1. tetragonal Ca2CoPd3B4 in P-4m2, neutral Co-site vacancy (V_Co), in the cobalt-rich limit: ML-r2SCAN meta-GGA defect formation energy 1.77 eV
2. orthorhombic Ga3Sn2 in Pnma, neutral Ga-site vacancy (V_Ga), in the gallium-rich limit: ML-r2SCAN meta-GGA defect formation energy 0.24 eV